Surrogate-model predictions for possibly hypothetical materials

[ML-DFT (r2SCAN)] orthorhombic CdUO4(102) slab (Pbcm), from the bulk band edges: ionization potential (IP) = 6.9 eV
[ML-HSE06 + spin-orbit coupling] In0.625Ga0.375P–AlAs0.3125P0.6875 heterointerface, (001) orientation, at the in-plane lattice constant of GaAs0.1875P0.8125 (remark: this method failed a lab check): Ec(second layer) - Ec(first layer) = -0.3 eV
[ML-DFT (r2SCAN)] a-SiO2/a-HfO2 heterostructure with a ternary oxide interlayer of 75 cation% Pm and 25 cation% La (remark: a learned potential made the glass; this method failed a lab check; the HfO2 is largely crystalline): Vth change = -0.58 V
[ML-DFT (r2SCAN)] orthorhombic NaGaThS3 (Cmcm): effective mass of electrons = 0.9 m₀
[ML-DFT (r2SCAN)] crystalline Pd3TaC4–a-ZrO2 interface (remark: a learned potential made the glass): unrelaxed work of separation = 1.8 J/m^2
[ML-r2SCAN with HSE06 band edges] tetragonal La4Si2O7Se3 (I4_1/amd), fluorine on the oxygen site (F_O), at the chemical potential limit most favorable to the defect (remark: further charges may be stable): defect formation energy at mid-gap = 0.9 eV
[ML-DFT (r2SCAN)] tetragonal VTc6Mo3N10 (P4/mmm): bulk modulus = 350 GPa
[ML-HSE06 on a learned potential's paths] monoclinic Ba3Sm4O9 (C2/m), oxygen vacancy migration, ion charge: 1, path: the easiest: diffusion energy barrier = 0.6 eV
[ML-DFT (r2SCAN)] rhombohedral Pd12Cu6Ga (R-3): electrical resistivity at 300 K = 13 micro-ohm cm
[ML-DFT (r2SCAN)] orthorhombic MgZr2Ti3Zn3Rh3 (Fmmm): bulk modulus = 134 GPa
[ML-DFT (LDA)] rhombohedral Nb2W5 (R-3m): bulk modulus = 293 GPa
[ML-DFT (r2SCAN)] orthorhombic V3Ni2Ir3 (Immm): bulk modulus = 270 GPa
[ML-DFT (r2SCAN)] orthorhombic NaH2F3 (P2_12_12_1): bulk modulus = 25 GPa
[ML-DFT (r2SCAN)] SrBaRhP (Amm2): ωp = 0.8 eV
[ML-hybrid DFT (HSE06)] monoclinic Ca2RuNbO6 (P2_1/m): estimated band gap Eg = 1.4 eV
[ML-r2SCAN+rVV10 with HSE06 band edges] monoclinic KGaGeS4 (P2_1), vacancy on the sulfur sublattice (V_S) (remark: further charges may be stable): (0/−) level relative to the valence band maximum = 2.8 eV
[ML-DFT (r2SCAN)] Hf4NiIr (I422), (310) surface: work function φ = 3.9 eV
[ML-HSE06 + spin-orbit coupling] In0.1875Ga0.8125P–AlAs0.6875P0.3125 heterointerface, (001) orientation, at the in-plane lattice constant of GaAs (remark: this method failed a lab check): Ev(first layer) - Ev(second layer) = 0.3 eV
[ML-r2SCAN+rVV10] Fm-3m Pd(111) on P6/mmm YGa2(11-20), fit 4 (remark: this method failed a lab check): ideal work of separation (W_sep) = 3.9 J/m^2
[ML-DFT (r2SCAN)] Y5Pb3 (Pmma): ωp = 1.5 eV
[ML-r2SCAN+rVV10 with HSE06 band edges] Pmc21 AlGaN2(110) [wurtzite (10-10)] on F-43m LiZnP(110): Ev(film) - Ev(substrate) = -2.0 eV
[ML-DFT (r2SCAN)] hexagonal CaYPd4Ga2 (P-6m2), Ca and Y on each other's sites, charge: 0: formation energy of a pair of neighbouring anti-site defects = 0.1 eV
[ML-hybrid DFT (HSE06)] monoclinic Ba3ScSb3 (P2_1/c): high-frequency dielectric constant = 8
[ML-r2SCAN+rVV10 with HSE06 band edges] film of Pt3Sn(111) on andalusite-type Al2SiO5(101): electron barrier height = 3.4 eV
[ML-r2SCAN+rVV10] orthorhombic CdMoTeO6(001) slab (P2_12_12): ionization potential (IP) = 8.1 eV
[ML-DFT (r2SCAN)] LaIr2 contact on Ge(001): interfacial energy = 0.1 J/m^2
[ML-r2SCAN, quasi-harmonic to first order] Li5YO4 (P1): r²SCAN orientation-averaged coefficient of linear thermal expansion at 300 K = 17 ppm/°C
[ML-hybrid DFT (HSE06)] monoclinic CaSnV2O8 (C2/m): high-frequency dielectric constant = 3.4
[ML-r2SCAN+rVV10] trigonal Bi4CaTe6S (P-3m1): modulus of elasticity in shear = 19 GPa
[ML-r2SCAN with HSE06 band edges] ErPt2 contact on GaSb(001) (remark: this method failed a lab check; 4f levels left out): electron barrier height = 0.3 eV
[ML-DFT (r2SCAN)] BaCr4O6 (P4/mmm): average linear thermal expansivity at T = 300 K = 9 ppm/°C
[ML-DFT (r2SCAN)] hexagonal Zr (P6/mmm), dilute As solute: solution enthalpy referenced to the pure solute element = -1.5 eV